These calculated values have been blurred a little, so none is exact

| Formula | Symmetry | System | Functional | Remark | Result |
|---|---|---|---|---|---|
| A-type La2O3 | - | Ge on La's site next to interstitial O | approximate HSE06 | - | neutral-state association energy 1.72 eV |
| 4H-SiC | - | complex of nitrogen replacing a carbon atom and an O_C substitution | approximate HSE06 | - | binding energy (positive if they attract) (N_C(+1) + O_C(0) + 2 e⁻ → N_C–O_C(-1)) 0.34 eV |
| diamond cubic Si | - | substitutional Al on the Si sublattice paired with P in place of one Si atom | approximate HSE06 | - | binding energy with pair and constituents neutral 2.42 eV |
| alpha-GaN | - | single As atom replacing N paired with Fe on the Ga sublattice at nearest-neighbour distance | approximate HSE06 | - | binding energy (positive if they attract) (As_N(0) + Fe_Ga(0) → As_N–Fe_Ga(0)) 0.03 eV |
| monoclinic HfO2 | P21/c | Ta-on-Hf substitution and the Ca-on-Hf substitution on neighbouring sites | approximate HSE06 | - | complex binding energy for total charge -2 0.04 eV |
| beta-Ga2O3 | C2/m | In-on-Ga substitution immediately neighbouring Cl on the O sublattice | approximate HSE06 | - | pair binding energy for a Fermi level at mid-gap -0.22 eV |
| zinc-blende GaAs | - | S on As's site next to Te on As's site | approximate HSE06 | the host may rearrange around S_As–Te_As(0) | binding energy of the pair in charge state 0 -0.26 eV |
| sapphire (Al2O3) | - | Zn_Al substitution paired with substitutional Zr on the Al sublattice | approximate HSE06 | Zn_Al–Zr_Al(-3) has rearranged away from the named sites; some electrons of Zn_Al–Zr_Al(-3) may be the host's own | binding energy (positive if they attract) (Zn_Al(-1) + Zr_Al(-1) + e⁻ → Zn_Al–Zr_Al(-3)) -0.05 eV |
| 2H-WS2 | P63/mmc | V_W defect adjacent to the Mo-on-W substitution | approximate HSE06 | - | stabilization energy of the pair in Mo_W(0) + v_W(0) → Mo_W–v_W(0) 0.32 eV |